formula & method & remark & static dielectric constant \\
\hline
amorphous Zr84Al16 oxynitride with 13% N & ML-DFT-r2SCAN & a learned potential made the glass & 23.2 \\
amorphous Al54B36C10 oxide & ML-DFT-r2SCAN & a learned potential made the glass & 6.07 \\
89SiO$_{2}$-4.7K$_{2}$O-6.3MgO glass (mol%) & ML-DFT-r2SCAN & a learned potential made the glass & 4.63 \\
Ge$_{18}$Te$_{76}$Se$_{6}$ glass & ML-DFT-r2SCAN & a learned potential made the glass & 27.6 \\
Si$_{54}$N$_{26}$H$_{20}$ glass (ρ = 2.552 g/cm³) & ML-DFT-r2SCAN & a learned potential made the glass & 12.1 \\
Ge$_{19}$Ti$_{23}$Se$_{58}$ glass & ML-DFT-r2SCAN & a learned potential made the glass & 17.4 \\
Ge$_{0.5}$Si$_{0.5}$O$_{1.15}$N$_{0.567}$ glass & ML-DFT-r2SCAN & a learned potential made the glass & 6.81 \\
34.3La$_{2}$O$_{3}$-60.1TiO$_{2}$-5.6Ta$_{2}$O$_{5}$ glass (mol%) & ML-DFT-r2SCAN & a learned potential made the glass & 24.2 \\
amorphous Sn65B35 oxynitride with 47% N & ML-DFT-r2SCAN & a learned potential made the glass & 18.6 \\
61.1SiO$_{2}$-15.6P$_{2}$O$_{5}$-19.2SrO-4.2Na$_{2}$O glass (mol%) & ML-DFT-r2SCAN & a learned potential made the glass & 5.61 \\
Ge$_{36}$As$_{24}$Se$_{40}$ glass & ML-DFT-r2SCAN & a learned potential made the glass & 15.7 \\
Al$_{0.76}$Zr$_{0.24}$O$_{1.239}$N$_{0.254}$ glass & ML-DFT-r2SCAN & a learned potential made the glass & 12.7 \\
72SiO$_{2}$-20WO$_{3}$-8SrO glass (mol%) & ML-DFT-r2SCAN & a learned potential made the glass & 5.58 \\
48HfO$_{2}$-27BaO-25SiO$_{2}$ glass (mol%) & ML-DFT-r2SCAN & a learned potential made the glass & 12.8 \\
19.8Al$_{2}$O$_{3}$-37.1CaO-27.5HfO$_{2}$-15.6TiO$_{2}$ glass (mol%) & ML-DFT-r2SCAN & a learned potential made the glass & 13.8 \\
As$_{36}$Ga$_{23}$Se$_{41}$ glass & ML-DFT-r2SCAN & a learned potential made the glass & 13.4 \\